Estimated by a model fitted to DFT

N substituting for C as a nearest neighbour of substitutional Si on the C site in C [Fd-3m] was studied in surrogate HSE06 (remark: shallow levels aren't counted), where its transition level for 0/-1 relative to the VBM equals 4.3 eV.
The Sb vacancy beside a Cu atom occupying a Ga site in GaSb-I was studied in ML-estimated HSE06 (remark: shallow levels aren't counted), where its E_C − ε(-1/-3) equals 0.02 eV.
Within ML-estimated HSE06, substitutional C on the S sublattice paired with a Cu atom at an interstitial site in zinc-blende ZnS (remark: shallow levels aren't counted) is found to have a location of ε(+1/0) above the valence band edge of 0.68 eV.
The Al_Si-N_C complex in 4H-SiC was studied in ML-HSE06, where its pair binding energy for a Fermi level at mid-gap equals 0.96 eV.